Machine-learning estimates, not calculations

Compound; Space group; System; Theory; E_bind ((Si_O-Cu_i)^{-} from Si_O^{2-} + Cu_i^{+}, positive if bound) [eV]
hafnium dioxide; No. 29; silicon incorporated on the oxygen sublattice next to copper in an interstitial position; ML-HSE; 1.51